Crystal  Space group  System  Functional  Remark  Charge-state transition level (-1/0) referenced to the VBM [eV]
Ba₂Si₃O₈  P2₁, No. 4  phosphorus replacing silicon  ML-DFT-HSE06  further charges may be stable  5.11
Ca₂TiSnSi₂O₁₀  P-1, No. 2  lithium replacing calcium  ML-r2SCAN with HSE06 band edges  further charges may be stable  1.48
Ag₅Nd₄Si₄O₁₆F  I-4, No. 82  zinc replacing silicon  ML-r2SCAN with HSE06 band edges  further charges may be stable; 4f levels left out  1.08
La2MgMnSe5  Cmc21  Se vacancy  ML-DFT-HSE06  further charges may be stable  2.01
ordered BeSiAs₁.₅P₀.₅  C2, No. 5  gallium replacing silicon  ML-DD-RSH-CAM  further charges may be stable  0.03
ordered ZnSn₀.₅Si₀.₅As₂  I-4, No. 82  arsenic vacancy  ML-DD-RSH-CAM  further charges may be stable  0.91
La₂Si₂O₇  C2/m, No. 12  zirconium replacing lanthanum  ML-DFT-HSE06  further charges may be stable  6.18
RhCoO3  R32  Ag on Rh's site  ML-r2SCAN with HSE06 band edges  further charges may be stable  1.12